- monolayer α-In2Se3 (tetrahedral In down) on W(100): ML-r2SCAN+rVV10 with HSE06 band edges (remark: this method failed a lab check) Schottky barrier to the conduction band 0.4 eV
- CdS in Fm-3m, Mg on S's site: ML-r2SCAN with HSE06 band edges (remark: further charges may be stable) trap level Et − Ev (0/-) 1.5 eV
- amorphous La90Mo10 oxide: ML-r2SCAN meta-GGA (remark: a learned potential made the glass) εs 25
- Ca2MgSbN in Pmn21: ML-DFT-LDA formation energy per atom -1.0 eV per atom
- Cs2SnS3 in Imm2, Sn on S's site, in the growth that favours it most: ML-r2SCAN+rVV10 with HSE06 band edges (remark: further charges may be stable) energy of defect formation with the Fermi level at the gap centre 1.8 eV
- KLuS2 (10-14) grown on Sb2Te3 (0001): ML-r2SCAN+rVV10 (remark: this method failed a lab check) work of interfacial separation 0.3 J/m^2
- PdSn3/GaAs (001) stack: ML-r2SCAN with HSE06 band edges (remark: this method failed a lab check) Schottky barrier to the conduction band 0.7 eV
- Pd2NpK5F18 in I-4m2: ML-r2SCAN meta-GGA effective mass of a hole (m*h) 32 m_0
- Cu2BaO2 in I41/amd, substitutional F on the O site: ML-r2SCAN with HSE06 band edges (remark: further charges may be stable) trap level Et − Ev (0/-) 2.0 eV
- Hf2Rb4B7N7F12 in P3: ML-r2SCAN meta-GGA formation energy per atom -2.6 eV per atom
- SrSnO3–NaNbO3 heterointerface (substrate: LaGaO3(001)): an ML model of a dielectric-dependent hybrid with spin–orbit coupling (remark: this method failed a lab check) ΔEc (NaNbO3 relative to SrSnO3) -0.8 eV
- SrZr gate electrode on Al2O3: ML-r2SCAN meta-GGA (remark: a learned potential made the glass; this method failed a lab check) effective work function (EWF) 3.3 eV